Estimates from a network trained on simulations for real and hypothetical materials (not calculations).

crystal, space group, theory, static εr
BaCdNiF6, P-31c, ML-r²SCAN+U and HSE06, 7.3
Na2Ni(RuO4)2·2H2O, "P-1, #2", ML-r²SCAN+U and HSE06, 10.0
Cr3SeBr7, "P3m1, #156", ML-r²SCAN+rVV10 and HSE06, 6.6
ZnSCl2, "R3, #146", ML-r²SCAN and r²SCAN+rVV10, 5.61
B6As, "R-3m, #166", ML-r²SCAN+rVV10, 8.0
BaSrCaWO6, "F-43m, #216", ML-DFT-r2SCAN, 35.9
ZnGa2HfS6, "P-31m, #162", ML-r²SCAN and r²SCAN+rVV10, 17.3
Na2Mg2Al6F27, "P2_1/c, #14", ML-r²SCAN and HSE06, 6.7
Ca3ZrW3Se6S5, P1, ML-r²SCAN and r²SCAN+rVV10, 13.3
Ni3Fe6TeO15, P-1, ML-r²SCAN+U and HSE06, 15.0
Lu6Hf3P2O20, "Cmcm, #63", ML-DFT-r2SCAN, 12.4
RbZnPuSe3, "Cmcm, #63", ML-r²SCAN and r²SCAN+rVV10, 11.3